Estimated by a model fitted to DFT

beta-SiC, first-neighbour pair formed by a single Ge atom replacing Si and C at an interstitial site | surrogate HSE06 | binding energy (Fermi level at the valence band's top): -0.13 eV
diamond, vacancy on the C sublattice paired with one Ni atom in an interstitial position at nearest-neighbour distance | ML-predicted HSE06 | pair binding energy at total charge +1: 4.95 eV
bulk 2H-WS2, Al at a site normally held by W in the first coordination shell of a single S vacancy | surrogate HSE06 | binding energy for Al_W(-1) + v_S(0) → Al_W–v_S(-1): 0.42 eV
wurtzite AlN, Ba replacing an Al atom paired with a Fe interstitial | estimated HSE06 | energy lowering upon pairing, Ba_Al(0) + Fe_i(+1) → Ba_Al–Fe_i(+1): 1.48 eV
quartz-type GeO2, Sn-on-Ge substitution directly beside a single O vacancy | surrogate HSE06 | binding energy of the complex formed via Sn_Ge(0) + v_O(+2) → Sn_Ge–v_O(+2): 0.28 eV
silicon, nearest-neighbor pair of an oxygen atom at an interstitial site and silver in place of one silicon atom | estimated HSE06 | binding energy (positive if they attract) (Fermi level at the valence band's top): 0.64 eV
wurtzite GaN [P63mc], 1NN complex of Ni at an interstitial site with substitutional Y on the Ga site | estimated HSE06 | complex binding energy for total charge 0: 0.21 eV
monoclinic HfO2, Mn-on-Hf substitution with a single F interstitial as its nearest neighbour | surrogate HSE06 | binding energy for E_F pinned at mid-gap: 0.21 eV
zinc-blende GaAs, complex of a Sc_Ga substitution and a H_i interstitial | ML-HSE06 | energy lowering upon pairing, Sc_Ga(0) + H_i(-1) → Sc_Ga–H_i(-1): 0.33 eV
Si2N2O [Cmc21], complex of P at an O site and Ti at a Si site | estimated HSE06 | defect-pair binding energy for P_O(-1) + Ti_Si(-2) → P_O–Ti_Si(-3): -0.84 eV
h-BN [P63/mmc], P_B substitution beside substitutional O on the N sublattice | surrogate HSE06 | complex binding energy, O_N(+1) + P_B(+1) → O_N–P_B(+2): -1 eV
α-Al2O3 [R-3c], V_O vacancy beside Sn replacing an Al atom | estimated HSE06 | binding energy at E_F = the valence band's top: -0.83 eV
HfZrO4 [Pc], Ca_Hf-Ga_Hf pair, an ordered alloy | surrogate HSE06 | binding energy of the pair in charge state -1: 0.89 eV
monoclinic ZrO2 [P21/c], Hf on Zr's site next to interstitial Ni | surrogate HSE06 | energy lowering upon pairing, Hf_Zr(0) + Ni_i(0) → Hf_Zr–Ni_i(0): 0.06 eV
β-Si3N4 [P63/m], P_Si substitution next to zirconium in place of one silicon atom | surrogate HSE06 | binding energy (positive if they attract) (P_Si(-1) + Zr_Si(0) → P_Si–Zr_Si(-1)): 1.01 eV
cuprite (Cu2O), Hf substituting for Cu with Ta at a site normally held by Cu as its nearest neighbour | ML-HSE06 | binding energy when E_F lies at the conduction band's bottom: 0.24 eV
zircon-type HfSiO4, first-neighbour pair formed by a single Y atom replacing Si and the Fe interstitial | ML-estimated HSE06 | stabilization energy of the pair in Y_Si(-1) + Fe_i(-2) → Y_Si–Fe_i(-3): -0.29 eV
zinc-blende GaP, Cd_Ga-Co_i complex | ML-predicted HSE06 | binding energy (positive if they attract) (Cd_Ga(-1) + Co_i(+1) → Cd_Ga–Co_i(0)): 0.58 eV
crystalline InGaZnO4, with Ga and Zn ordered in rows, Mg in place of one Ga atom next to substitutional Ta on the Ga sublattice | surrogate HSE06 | equilibrium binding energy at the conduction band's bottom: 0.87 eV
hexagonal La2O3 [P-3m1], silver in place of one lanthanum atom next to a N_O substitution | ML-estimated HSE06 | fixed-charge binding energy (q = -2): 0.36 eV
wurtzite ZnO, complex of Ta substituting for Zn and F occupying one O site at nearest-neighbour separation | estimated HSE06 | binding energy of the pair in charge state +4: -1.55 eV
zinc-blende InP, Ga on In's site next to a vacancy of P | estimated HSE06 | reaction energy gain for Ga_In(0) + v_P(+1) → Ga_In–v_P(+1): 0.2 eV
rutile TiO2 [P42/mnm], complex of one Si atom in place of a host O atom and the Ga-on-Ti substitution at nearest-neighbour separation | ML-HSE06 | binding energy of the pair in charge state +1: 0.87 eV
alpha-quartz SiO2 [P3221], Cr interstitial next to the Ba-on-Si substitution | ML-HSE06 | binding energy of the complex formed via Ba_Si(0) + Cr_i(+2) → Ba_Si–Cr_i(+2): 2.32 eV